Estimates, from a fitted model

# ML-estimated point of fusion [K]; ML-estimated coefficient of thermal conductivity [W/(m K)]; ML-estimated enthalpy of formation [eV/atom]; ML-estimated volume per atom [Å³/atom]
NW2: 2592, 28, -0.18, 11.91
Pt2Ca5O9: 1993, 3.7, -2.4, 12.47
HoLi: 951, 28, 0.02, 26.3
AlMg: 885, 120, -0.03, 19.65
GaCsH4: 469, 1.8, -0.25, 19.42
lanthanum monoxide (Fm-3m): 2685, 42, -3.1, 17.12
dibromine pentoxide: 378, 2.2, 0.03, 15.94
Cd2S: 1003, 1.5, -0.41, 22.8